Values estimated by a neural network (not simulated directly).

Formula; Space group; Case; Theory; Remark; Result
Ca8 La1; I4/mmm; -; ML-r2SCAN; -; plasma energy ħω_p 2.01 eV
Cu2 Ga5 Mg1; Immm; (100)-oriented surface; ML-r2SCAN; -; work function 4.30 eV
O2 Sn1; Pca2_1; O_i center; an ML model of the study of a defect (r2SCAN, against HSE06's band edges); further charges may be stable; E_form (mid-gap Fermi level, growth conditions favoring the defect) 3.72 eV
Zr(0001)/rutile-structured TiO2(101); -; -; ML-r2SCAN+rVV10; this method failed a lab check; work of interfacial separation per unit area 3.25 J/m2
Ag4 Ga3 Mg1; P3m1; -; ML-r2SCAN; -; shear modulus of elasticity 21.9 GPa
I-42d CdSnAs2(110) on I-42d SiO2(101); -; -; ML-r2SCAN+rVV10; this method failed a lab check; interface separation energy 1.50 J/m2
Na2O2; P-6m2; -; ML-HSE06, on the structure from r2SCAN; -; optical dielectric constant ε∞ calculated with HSE06 2.32
ordered Ta0.75Nb0.25Ti; I4/mmm; -; ML-r2SCAN; -; shear modulus of elasticity 37.0 GPa
Ti2CCl2/1L GeSe; -; -; ML-r2SCAN+rVV10 with HSE06 band edges; this method failed a lab check; electron injection barrier 1.42 eV
Cd1 Cu4 Ge1 Hg1 S8 Sn1; C2/m; -; an ML model of an optimally tuned hybrid with spin-orbit coupling; -; predicted band gap 1.07 eV
Rh2Sb on top of 6H-SiC(0001); -; -; ML-r2SCAN with HSE06 band edges; this method failed a lab check; electron injection barrier 1.14 eV
I-42m Cu2CdGeSe4(001) on Pnma SrHfO3(010), fit 2; -; -; ML-r2SCAN+rVV10 with HSE06 band edges; -; ΔEv (Cu2CdGeSe4 relative to SrHfO3) 1.67 eV